| compound | symmetry | case | method | remark | result |
|---|---|---|---|---|---|
| Zr2TiAu4 | I4/mmm | - | ML-DFT (r2SCAN) | - | elastic constant C66 101 GPa |
| Zr4Ge3 | P6/mmm | - | ML-DFT (r2SCAN) | - | figure of merit ρ_0λ 23 ×10⁻¹⁶ Ω m² |
| Ba8Ni15AlO24(O2)8 | Pm | - | ML-r²SCAN+U | - | saturation magnetization 0.02 T |
| Pt3Si(10-1) [C2/m]/LaAlO3(01-12) [R-3c] junction | - | - | ML-r²SCAN+rVV10 | - | interface dipole Δ 2.7 eV |
| R-3m RbLuO2(0001) on F-43m BAs(110), fit 2 | - | - | ML-r²SCAN+rVV10 | - | interface dipole Δ -3.3 eV |
| Bi2Nb3Sb | P63/mmc | - | ML-DFT (r2SCAN) | - | DOS at E_F with SOC 0.41 per eV per atom |
| Pd3Ba2I | I4/mmm | - | ML-DFT (r2SCAN) | - | atomization energy per atom 3.8 eV atom⁻¹ |
| CrFeSb2 | P-421m | - | ML-r²SCAN+rVV10 | - | saturation magnetization 0.75 T |
| CsLa(CO3)2 | P21 | - | ML-rev-vdW-DF2 | - | volume 16 A^3/atom |
| Ba3Pd2Sn3 | C2/m | - | ML-DFT (r2SCAN) | - | maximum plasma frequency 3.6 eV |
| SrMgPd2Si2 | P-3m1 | - | ML-DFT (r2SCAN) | - | −ε′/ε″ (633 nm) 0.7 |
| Cs2SnMn2Se4 | C2/m | - | ML-r²SCAN+rVV10 shifted to the HSE06 gap | - | long-wavelength birefringence 0.20 |
| Ni5Pd7 | C2/m | - | ML-DFT (r2SCAN) | - | saturation magnetization 0.49 T |
| MgAgPb | P63mc | - | ML-DFT (r2SCAN) | - | unscreened Drude ħω_p 5.8 eV |
| SrBi2Te2Se2 | F-43m | - | ML-r²SCAN with spin–orbit coupling | - | CB spin-splitting coefficient α 0.737 eV Å |
| I4/mmm K2HgO2(001) on I4/mcm KN3(112) | - | - | ML-r²SCAN+rVV10 | - | interface dipole Δ -1.3 eV |
| Cd(0001) on La-ended La2SiO5(010) (X1 oxyorthosilicate structure) | - | - | ML-r²SCAN+rVV10 | - | film–substrate separation 2.6 angstrom |
| Ag47InS24 | P2/m | - | ML-DFT (r2SCAN) | - | band gap pressure coefficient -20 meV/GPa |
| Ba2Au7Se | P-4m2 | - | ML-DFT (r2SCAN) | - | imaginary part of the interband dielectric function at 1.25 eV 22 |
| Ga2AsP | P-4m2 | substitutional vanadium impurity at the arsenic site | ML-r²SCAN with HSE06 band edges | further charges may be stable | (0/−) level's depth below the conduction band minimum 1.1 eV |
| InSe | Fm-3m | neutral vacant selenium site, Se-rich growth conditions | ML-DFT (r2SCAN) | - | formation energy of the unrelaxed defect 1.8 eV |
| MoGa5 | R-3c | - | ML-DFT (r2SCAN) | - | R(650 nm) 53 % |
| AlSi | Pnma | - | ML-DFT (r2SCAN) | - | R(633 nm) 57 % |
| BaSi | Pnma | - | ML-DFT (r2SCAN) | - | A_U 0.5 |